Calculated results with some random noise added

Calculations on a F_i interstitial beside substitutional Si on the Zr sublattice in monoclinic ZrO2 (P21/c) with approximate HSE06 (remark: Si_Zr–F_i can rearrange into a lower defect; the host may rearrange around Si_Zr–F_i(+2); F_i(+1) can rearrange into a lower defect; F_i can rearrange into a lower defect) yield a binding energy (positive if they attract) (Si_Zr(+1) + F_i(+1) → Si_Zr–F_i(+2)) of 0.41 eV.